Compound  Space group  Theory  E_vac − EF [eV]
LaNiSn₂ (100)  Cmcm  ML-r2SCAN  3.91
Rh₂Cd₅ (120)  Pbam  ML-r2SCAN  4.19